Surrogate-model predictions

{"compound": "R-3m KLaTe2 (0001) on P-3m1 CaO2H2 (0001)", "method": "surrogate r2SCAN+rVV10", "work per unit area to separate the interface into two free surfaces [J/m2]": 0.36}
{"compound": "lithium (110) on top of polar orthorhombic hafnia-structured zirconia (100)", "method": "surrogate r2SCAN+rVV10", "remark": "this method failed a lab check: a work of adhesion's change between two substrates", "reversible work per unit area to separate the interface into two free surfaces [J/m2]": 1.57}
{"compound": "Pnma PdSi(011) on Pmmn Cu3Sn(100)", "method": "surrogate r2SCAN+rVV10", "work per unit area to separate the interface into two free surfaces [J/m2]": 2.23}
{"compound": "Fm-3m aluminum (100) on Fm-3m zirconium carbide (100)", "method": "surrogate r2SCAN+rVV10", "work per unit area to separate the interface into two free surfaces [J/m2]": 2.24}
{"compound": "Fm-3m hafnium oxide (111) on Pnma copper antimony disulfide (001)", "method": "surrogate r2SCAN+rVV10", "work per unit area to separate the interface into two free surfaces [J/m2]": 0.52}
{"compound": "R-3c Ti2O3(0001) on P42/mnm CoGa3(111)", "method": "surrogate r2SCAN+rVV10", "work per unit area to separate the interface into two free surfaces [J/m2]": 2.24}
{"compound": "P63/mmc lanthanum (0001) on Pa-3 palladium diantimonide (100)", "method": "surrogate r2SCAN+rVV10", "work per unit area to separate the interface into two free surfaces [J/m2]": 2.41}
{"compound": "Cmcm Zr3AlN (010) on I-4 trinickel phosphide (101)", "method": "surrogate r2SCAN+rVV10", "work per unit area to separate the interface into two free surfaces [J/m2]": 4.48}
{"compound": "P21/c neodymium diselenide (100) on P-3m1 BaMg2P2 (10-11)", "method": "surrogate r2SCAN+rVV10", "work per unit area to separate the interface into two free surfaces [J/m2]": 0.79}
{"compound": "C2/c bismuth vanadate (110) on Fm-3m strontium oxide (100)", "method": "surrogate r2SCAN+rVV10", "work per unit area to separate the interface into two free surfaces [J/m2]": 0.62}
{"compound": "lanthanum (111) on top of hafnium carbide (110)", "method": "surrogate r2SCAN+rVV10", "remark": "this method has passed no lab check, and failed one on pairs that react", "reversible work per unit area to separate the interface into two free surfaces [J/m2]": 3.72}
{"compound": "Cmcm nickel monoboride (111) on C2/m zinc pyrovanadate (110)", "method": "surrogate r2SCAN+rVV10", "remark": "this method failed a lab check: work of separation", "work per unit area to separate the interface into two free surfaces [J/m2]": 1.19}
{"compound": "Pnma hafnium monosilicide (001) on Cmcm Zr3AlN (010)", "method": "surrogate r2SCAN+rVV10", "work per unit area to separate the interface into two free surfaces [J/m2]": 2.99}
{"compound": "Pm-3m MgAu (110) on Pnnm nickel diantimonide (010)", "method": "surrogate r2SCAN+rVV10", "work per unit area to separate the interface into two free surfaces [J/m2]": 1.29}
{"compound": "Fm-3m copper (110) on Pnma nickel germanide (001)", "method": "surrogate r2SCAN+rVV10", "work per unit area to separate the interface into two free surfaces [J/m2]": 3.01}
{"compound": "Pnma IrGe (001) on Fm-3m rubidium bromide (100)", "method": "surrogate r2SCAN+rVV10", "remark": "this method failed a lab check: work of separation", "work per unit area to separate the interface into two free surfaces [J/m2]": 0.37}
{"compound": "I4/mmm ZrAl3(001) on F-43m GaSb(100)", "method": "surrogate r2SCAN+rVV10", "remark": "this method failed a lab check: work of separation", "work per unit area to separate the interface into two free surfaces [J/m2]": 1.62}
{"compound": "P4132 Ta3Al2C(100) on Pca21 ZrO2(100)", "method": "surrogate r2SCAN+rVV10", "remark": "this method failed a lab check: work of separation", "work per unit area to separate the interface into two free surfaces [J/m2]": 2.39}
{"compound": "P-3m1 titanium ditelluride (0001) on Pnma dicalcium silicide (100)", "method": "surrogate r2SCAN+rVV10", "remark": "this method failed a lab check: work of separation", "work per unit area to separate the interface into two free surfaces [J/m2]": 0.95}
{"compound": "P63/mmc Ru(0001) on P42/mnm Ti2N(210)", "method": "surrogate r2SCAN+rVV10", "work per unit area to separate the interface into two free surfaces [J/m2]": 4.72}
{"compound": "Fm-3m cesium hexachloroplumbate(IV) (111) on Fm-3m rubidium oxide (111)", "method": "surrogate r2SCAN+rVV10", "work per unit area to separate the interface into two free surfaces [J/m2]": 0.84}
{"compound": "Fm-3m thorium monoselenide (100) on F-43m gallium arsenide (110)", "method": "surrogate r2SCAN+rVV10", "remark": "this method failed a lab check: work of separation", "work per unit area to separate the interface into two free surfaces [J/m2]": 1.2}
{"compound": "P42/mnm nickel fluoride (100) on P4/nmm praseodymium oxyiodide (001)", "method": "surrogate r2SCAN+rVV10", "work per unit area to separate the interface into two free surfaces [J/m2]": 0.23}
{"compound": "iron (110) on top of rock salt-structured tantalum nitride (110)", "method": "surrogate r2SCAN+rVV10", "remark": "this method has passed no lab check, and failed one on pairs that react", "reversible work per unit area to separate the interface into two free surfaces [J/m2]": 4.22}
{"compound": "I4/mmm VNi3 (001) on Fm-3m Co2FeSi (100)", "method": "surrogate r2SCAN+rVV10", "work per unit area to separate the interface into two free surfaces [J/m2]": 5.23}
{"compound": "Fddd titanium digermanide (111) on Pmc21 ScAlN2 (110) [wurtzite (10-10)]", "method": "surrogate r2SCAN+rVV10", "remark": "this method failed a lab check: work of separation", "work per unit area to separate the interface into two free surfaces [J/m2]": 1.44}
{"compound": "P63/mmc PtSn (10-10) on F-43m cadmium sulfide (100)", "method": "surrogate r2SCAN+rVV10", "remark": "this method failed a lab check: work of separation", "work per unit area to separate the interface into two free surfaces [J/m2]": 1.09}
{"compound": "Pm-3m TiRu(100) on Pm-3m NiAl(110)", "method": "surrogate r2SCAN+rVV10", "work per unit area to separate the interface into two free surfaces [J/m2]": 3.84}
{"compound": "Pm-3m YMg (100) on I41/amd tin (100)", "method": "surrogate r2SCAN+rVV10", "work per unit area to separate the interface into two free surfaces [J/m2]": 2.33}
{"compound": "Pnma MoGe2(100) on R-3m RbTmO2(10-11)", "method": "surrogate r2SCAN+rVV10", "remark": "this method failed a lab check: work of separation", "work per unit area to separate the interface into two free surfaces [J/m2]": 0.72}
{"compound": "Pm-3m TiRu (110) on F-43m ScNiSb (110)", "method": "surrogate r2SCAN+rVV10", "remark": "this method failed a lab check: work of separation", "work per unit area to separate the interface into two free surfaces [J/m2]": 3.8}
{"compound": "P42/mnm MoO2(100) on R-3c Ni3C(11-23)", "method": "surrogate r2SCAN+rVV10", "work per unit area to separate the interface into two free surfaces [J/m2]": 1.86}